Surrogate-model predictions

The Cr_i-Ni_i pair in polar orthorhombic HfO2 was studied in ML-estimated HSE06, where its energy released by the reaction Cr_i(-1) + Ni_i(0) → Cr_i–Ni_i(-1) equals 0.65 eV.